Values estimated by a neural network for real and hypothetical materials (not simulated directly):

When Sr(ClO4)2 (Fddd) is calculated with ML-r2SCAN, the static dielectric constant is 6.42.
We ran ML-HSE06+D3 on ordered Al0.5Ga0.5P (Pmmn, #59) and found that its static dielectric constant is 11.6.
When Al3Zn2InTe2P4 (Cmc21) is calculated with ML-r2SCAN, the static dielectric constant is 10.7.
When Bi10O12(TeO4)3 (C2, #5) is calculated with ML-r2SCAN, the static dielectric constant is 34.9.
We ran ML-r2SCAN on SrY2Ge2Se10 (Cm) and found that its static dielectric constant is 15.3.
When Ba2TbTaO6 (P6322) is calculated with ML-r2SCAN, the static dielectric constant is 30.3.
We ran ML-r2SCAN on Sc3Bi4SbSe8S4 (R-3) and found that its static dielectric constant is 42.8.
When ZnGa2Se2S2 (P1) is calculated with ML-r2SCAN, the static dielectric constant is 9.2.